Output of a DFT surrogate for possibly hypothetical materials.

NpY3Na6Rb5F24 (No. 2) (at 300 K) was studied in ML-r²SCAN, where its phonon thermal conductivity of the isotopically pure crystal equals 0.95 W/(m·K).

Ba2GeO4 (No. 227) was studied in ML-r2SCAN+rVV10, where its directionally averaged lattice thermal conductivity κl at 300 K for a monoisotopic composition (Peierls–Boltzmann equation, r2SCAN) equals 2.16 W/(m·K).

Within ML-r2SCAN+rVV10, ordered Hg0.25Cd0.75F2 (No. 148) (temperature: 300) is found to have a directionally averaged lattice thermal conductivity κl at 300 K for a monoisotopic composition (Peierls–Boltzmann equation, r2SCAN) of 2.27 W/(m·K).

Within ML-r2SCAN+rVV10, VAgCs2Te4 (No. 70) (at 300 K) is found to have a phonon thermal conductivity of the isotopically pure crystal of 0.35 W/(m·K).

In3YN4 (No. 62) (temperature: 300) was studied in ML-r²SCAN, where its directionally averaged lattice thermal conductivity κl at 300 K for a monoisotopic composition (Peierls–Boltzmann equation, r2SCAN) equals 28.6 W/(m·K).

Within ML-r²SCAN, Sc2CdS4 thiospinel (at 300 K) is found to have a phonon thermal conductivity of the isotopically pure crystal of 6.9 W/(m·K).

Within ML-r²SCAN, ZnV3Mg6O13 (No. 26) (at 300 K) is found to have a phonon thermal conductivity of the isotopically pure crystal of 6.6 W/(m·K).

Within ML-r2SCAN+rVV10, CdAlSbTe (R3m) (at 300 K) is found to have a phonon thermal conductivity of the isotopically pure crystal of 8.3 W/(m·K).